These calculated values have been blurred a little, so none is exact.

Evaluating the segregation energy at the deepest site for the Ag(Sr) alloy at 800 K with approximate r2SCAN meta-GGA gives about -1.3 eV.
Here the segregation energy at the deepest site for the Cu(Sr) alloy at 700 K is given by approximate r2SCAN meta-GGA as about -2.45 eV.
With exchange and correlation described by approximate r2SCAN meta-GGA, the segregation energy at the deepest site for the Pd(Ga) alloy at 650 K is about -0.68 eV.
Applied to tellurium in gold at 700 K, approximate r2SCAN meta-GGA gives the segregation energy at the deepest site as about -1.0 eV.
The approximate r2SCAN meta-GGA value of the segregation energy at the deepest site for the Co(K) alloy at 400 K is about -2.79 eV.
Turning to Ba in W at 450 K, the approximate r2SCAN meta-GGA segregation energy at the deepest site amounts to -4.19 eV.
In approximate r2SCAN meta-GGA, the segregation energy at the deepest site associated with the Pd(H) alloy at 550 K is about -0.2 eV.
For the Co(Sr) alloy at 400 K, we find the approximate r2SCAN meta-GGA segregation energy at the deepest site to be about -3.28 eV.
Result for the Cu(K) alloy at 500 K, approximate r2SCAN meta-GGA level, segregation energy at the deepest site: -1.74 eV.
For the Ru(Tl) alloy at 450 K, the segregation energy at the deepest site expected from approximate r2SCAN meta-GGA is -1.27 eV.
Note on the Pt(Sb) alloy at 900 K: segregation energy at the deepest site with approximate r2SCAN meta-GGA is -1.2 eV.
[approximate r2SCAN meta-GGA] The segregation energy at the deepest site for the Ta(Au) alloy at 650 K is -0.4 eV.
Density functional theory with approximate r2SCAN meta-GGA puts the segregation energy at the deepest site for the Al(Ti) alloy at 600 K at about -0.5 eV.
The approximate r2SCAN meta-GGA number for the segregation energy at the deepest site of the Au(Si) alloy at 750 K is about -0.72 eV.
Result for the Ti(Ir) alloy at 550 K, approximate r2SCAN meta-GGA level, segregation energy at the deepest site: -0.7 eV.
Approximate r2SCAN meta-GGA predicts the segregation energy at the deepest site for the Ti(Rh) alloy at 800 K to be about -0.74 eV.
For the Al(Nb) alloy at 500 K, we find the approximate r2SCAN meta-GGA segregation energy at the deepest site to be -0.51 eV.
